Machine-learning estimates for real and hypothetical materials (not simulated directly)

ML-DFT (r2SCAN) run on K₁₉CuSe₇S₁₅ (P1̄, triclinic) finished: electronic permittivity by r2SCAN = 3.75
ML-DFT (r2SCAN) run on ZrGaF₇ (C2/m, monoclinic) finished: electronic permittivity by r2SCAN = 2.36
ML-hybrid DFT (HSE06) run on Nd5O4(CO3)2Cl3 (C2/m) finished: electronic permittivity = 3.47
ML-r²SCANh run on Tl2Pb2Ti3GeO12 (R3m) finished: electronic permittivity = 5.92
ML-hybrid DFT (HSE06) run on K₂PdSi₅S₁₂ (R3̄, rhombohedral) finished: electronic permittivity = 4.61
ML-DFT (r2SCAN) run on Ac₄Mg₂Al₂Sn₂O₁₅ (P2₁/c, monoclinic) finished: electronic permittivity = 4.00
ML-DFT (r2SCAN) run on BeO (I4₁md, tetragonal) finished: electronic permittivity = 2.93
ML-HSE06, on the structure from r²SCAN run on NaNb(BO3)2 (R-3) finished: electronic permittivity in HSE06 = 3.27